A fitted model's guesses for possibly hypothetical materials (not simulated directly):

## melt-quenched amorphous In$_{0.59}$B$_{0.41}$O$_{1.5}$
ML-r²SCAN results
remark: a learned potential made the glass
static k value: 11.6

## (105) GdCo$_2$Sn$_2$ surface (I4/mmm)
ML-r²SCAN results
work function: 3.96 eV

## Na$_2$AsFeF$_8$ (Pmmm)
ML-r²SCAN results
hole mass: 6.3 m₀

## La$_3$VTe$_2$ (Immm)
ML-r²SCAN+rVV10 results
predicted energy band gap: 0.00 eV

## Ta$_{15}$Si$_{20}$Pt$_8$Au$_{12}$ (P-4)
ML-r²SCAN results
free-carrier plasma frequency: 1.77 eV

## film of strontium(111) on sodium fluoride (001)
ML-r²SCAN+rVV10 results
remark: this method failed a lab check
separation work: 0.27 J/m²

## Ga$_2$AsSb(001) covered by AuIn$_2$
ML-r²SCAN results
interfacial energy σ: 0.62 J/m²

## melt-quenched amorphous Ti$_{0.42}$C$_{0.49}$N$_{0.09}$ (density 2.727 g/cm³)
ML-r²SCAN+rVV10 results
remark: a learned potential made the glass
modulus of elasticity: 294 GPa